Predictions of a model fitted to DFT for materials that may not exist (not simulated directly):

When C18H30Cl2O2P2PtS2 (No. 2) is calculated with ML-r²SCAN+rVV10, the hole mass is 15.3 m_e.
We ran ML-r2SCAN on CaSi4Ni11Au6 (R-3m) and found that its phonon-limited resistivity at 300 K is 18.9 μΩ cm.
We ran ML-HSE06+SOC on In0.875Al0.125As/In0.6875Ga0.3125P on InP(001) (remark: this method failed a lab check) and found that its electron barrier from the first layer into the second is 0.37 eV.
We ran an ML model of a dielectric-dependent hybrid+SOC on a β-(In0.125Ga0.875)2O3/β-AlGaO3 heterostructure on β-AlGaO3(−201) (remark: this method failed a lab check) and found that its electron barrier from the first layer into the second is 1.00 eV.